tetragonal Sr₂MgGe₂O₇ [P4̄2₁m] | ML-r2SCAN meta-GGA | effective hole mass parallel to the ab plane 10.0 m₀
orthorhombic Ca₂RhO₅ [Pna2₁] | ML-r²SCAN+U and HSE06 | C13 72 GPa
OsI2 [P21/m] | ML-r²SCAN+rVV10 | density 7.97 g/cm³
triclinic Mg₄Be₆Cd₂Te₃S₉ [P1] | ML-r²SCAN and r²SCAN+rVV10 | largest ωLO among the polar modes 595 cm^-1
tetragonal SrIrAuGe₂ [I4₁/amd] | ML-r2SCAN meta-GGA | R(633 nm) 50.0 %
monoclinic Fe₃Ga₂(SO₃)₆ [P2₁/c] | ML-r²SCAN and HSE06 | refraction index 1.73
Rb2HfF6 [P-62m], neutral Rb vacancy, Rb-rich | ML-r2SCAN meta-GGA | formation energy without structural relaxation 7.9 eV
monoclinic GeFe₂Hg₄ [Pm] | ML-r2SCAN meta-GGA | imaginary part of the interband dielectric function at 1 eV 38.5